These calculated values have been blurred a little, so none is exact

We ran approximate HSE06 on the first-neighbour pair formed by substitutional Ta on the Zr site and the Al-on-Zr substitution in monoclinic ZrO2 (remark: the host may rearrange around Al_Zr–Ta_Zr(+2); the host may rearrange around Al_Zr(+1)) and found that its binding energy of the complex formed via Al_Zr(+1) + Ta_Zr(+1) → Al_Zr–Ta_Zr(+2) is -0.08 eV.
We ran approximate HSE06 on titanium replacing an aluminum atom beside scandium substituting for aluminum in wurtzite AlN and found that its energy released by the reaction Sc_Al(0) + Ti_Al(+1) → Sc_Al–Ti_Al(+1) is 0.35 eV.